Machine-learning estimates for real and hypothetical materials.

Crystal; Symmetry; System; Method; Remark; Result
Sn; No. 227; Ni at infinite dilution; ML-r²SCAN; -; dissolution energy from the elemental solute 1.28 eV
(111) Sn3GaPt12 surface; No. 123; -; ML-r²SCAN; -; *CO adsorption energy ΔE from r2SCAN -2.10 eV
Ag2YAsSe4; No. 74; -; ML-r2SCAN+rVV10; -; hole effective mass mh* 0.259 mₑ
Ba4Zn2CoSn2Pt3; C2/m; (20-1) surface; ML-r²SCAN; -; surface formation energy 0.55 J m-2
amorphous SiO2/HfO2 gate stack with 75% Sc–25% Pr oxide dipole layer; -; -; ML-r²SCAN; "a learned potential made the glass; this method failed a lab check; the HfO2 is largely crystalline"; threshold voltage shift -0.268 V
Fe3Cr3C5; No. 123; -; ML-GGA-PBEsol; -; formation energy 0.02 eV per atom
Fe2AsO2N; No. 36; neutral Fe vacancy (V_Fe), Fe-rich growth conditions; ML-r²SCAN; -; formation energy E_f 1.46 eV
amorphous La58Al30Ti12 oxide; -; -; ML-r²SCAN; a learned potential made the glass; low-frequency dielectric constant 20.2
GeMoAs2Se8; No. 146; temp. 300 K; ML-r2SCAN+rVV10; -; isotopically pure κph 1.83 W/(m K)
amorphous Ni-Zr (36 at.% Zr, balance Ni); -; -; ML-r²SCAN; "a learned potential made the glass; the modulus is about 15% above a fully relaxed glass's"; Young's modulus 102 GPa
RbK2InSb2; Ibam; -; ML-r2SCAN+rVV10; -; predicted bandgap energy 0.97 eV
amorphous Ga19As6Se75; -; -; ML-HSE; a learned potential made the glass; predicted electronic band gap ignoring tail states 1.87 eV
PaMg2N3; No. 15; neutral N vacancy (V_N), N-rich growth conditions; ML-r²SCAN; -; formation energy E_f 4.07 eV
monolayer phosphorene on NiTe2; -; -; ML-r2SCAN+rVV10; -; work of separation without relaxation 0.34 J m-2
Cd3Se2S; No. 156; temp. 300 K; ML-r2SCAN+rVV10; -; isotopically pure κph 6.0 W/(m K)
Au3Cu on BP(001); -; -; ML-r2SCAN with HSE06 band edges; this method failed a lab check; barrier height ΦBn 1.13 eV